Rough figures, taken from calculations and perturbed at random.

The approximate r²SCAN value of the pair binding energy (isolated defects minus complex) for C_B′ + Si_B• ⇌ (C_B–Si_B)× for a C substitutional on B paired with a Si substitutional on B in zinc-blende BN is 2.1 eV.
Approximate r2SCAN (VASP, relaxed) puts the segregation energy relative to the bulk for Al in a film-side void at the interface of amorphous Ti₀.₅₀(Si,Ge)0.50 on Si₀.₅Ge₀.₅ (sample 12, site 2, coordinated by 4 Ge and 2 Si) at -1.07 eV.
The entry for Pm-3m HfRu(110) on P2/c MgWO4(010) (remark: this method failed a lab check: a barrier's change between two metals on one substrate) records the approximate r2SCAN+rVV10 with HSE06 band edges hole barrier height as 3.82 eV.
For a system consisting of R-3 BaSnF6(10-10) on F-43m BeSe(100), the approximate r2SCAN+rVV10 with HSE06 band edges Ev(BaSnF₆) - Ev(BeSe) is -5.99 eV.
For the As-for-Si substitution at plane 4, site 6 (4-fold coordinated by Si) in wide sample 6 of the a-Ti₀.₅₀Si₀.₅₀-on-Si contact, the approximate r2SCAN (VASP, relaxed) segregation energy relative to the bulk is -0.4 eV.
Within the approximate r²SCAN approximation, the ideal work of separation with unrelaxed surfaces for Sc3Mo on amorphous ZrO2 (remark: a learned potential made the glass) takes the value 4.39 J/m^2.
For a La substitutional on Zr paired with a W substitutional on Hf in ordered Hf₀.₅Zr₀.₅O₂ (Pc, no. 7, ordered alloy), the pair binding energy (isolated defects minus complex) for La_Zr′ + W_Hf× ⇌ (La_Zr–W_Hf)′ expected from approximate HSE06 is about 0.3 eV.
System: Se on Si's site next to interstitial H in diamond cubic Si (Fd-3m); functional: approximate HSE06; pair binding energy (isolated defects minus complex) for neutral pair from neutral constituents: about 2.03 eV.
For the (+3/+2) charge transition level below the CBM of a C substitutional on O paired with a Mg substitutional on Al in alpha-Al₂O₃ (R3̄c, no. 167) (remark: the host may rearrange around C_O–Mg_Al(+3)), approximate HSE06 yields 6.7 eV.
The Ev(HfO₂) - Ev(Sc₂O₃) obtained with approximate r2SCAN+rVV10 with HSE06 band edges for hafnium oxide (100) (P4₂/nmc) deposited on scandium oxide (110) (Ia3̄) is about 0.2 eV.
The approximate r²SCAN result for the pair binding energy (isolated defects minus complex) for C_O× + N_O′ ⇌ (C_O–N_O)′ of a C substitutional on O paired with a N substitutional on O in corundum (Al₂O₃) is 0.5 eV.
Our approximate HSE06 with spin–orbit coupling estimate of the segregation energy relative to the bulk for Ga for Si in plane 2 (site 2, with 4 Si as neighbours) at a contact of amorphous Ni0.50Si0.50 on Si, sample 3 is -0.6 eV.
For aluminum occupying Ge or Si lattice sites at the interface of Si₀.₇₅Ge₀.₂₅ on (001)-oriented silicon (1.69×10¹⁴/cm²) (remark: the alloy is an ordered stand-in), the approximate r²SCAN substitutional impurity energy in the third atomic plane of silicon, referenced to the principal interface site is 0.1 eV.
Method: approximate r2SCAN with hybrid band edges; property: Ec(P₂O₅) - Ec(SiGe); structure: the SiGe/phosphorus pentoxide interface (remark: a learned potential made the glass; this method failed its lab check); value: 3.55 eV.
The approximate r²SCAN prediction for the E_mig along [1 1̄ 1̄] of S migration by the interstitial mechanism in LiTaO3 (R3c, rhombohedral, charge -2) (remark: In r2SCAN a form with the displaced host atom further from the guest, or the host further rearranged, lies up to 0.3 eV below the lowest compact form; The lowest form's or the saddle's largest moves, in the smaller cell and then in HSE06, add up to over 0.8 Å, so HSE06's value is less sure) is 0.7 eV.
